# Machine-learning estimates for known or invented materials (not simulated directly)

ML-r2SCAN+rVV10, quasi-harmonic to first order gives ThIrGa [P-62m] an αV/3 at 300 K (r2SCAN) of 9.3 ppm/°C.

ML-r2SCAN+rVV10 gives Cmcm Sr3Sn2O7(100) on Pnma GeSe(100) (remark: this method failed a lab check) an interface separation energy of 0.66 J/m².

an ML model of a learned potential predicts that germanium-silicon-selenium-sulfur glass (23 at.% Ge, 12 at.% Si, 26 at.% Se and 39 at.% S) has a specific mass of 2.92 g/cm³.

ML-r²SCAN gives Ag₃GaIn₈ [P422] a plasma frequency of 6.70 eV.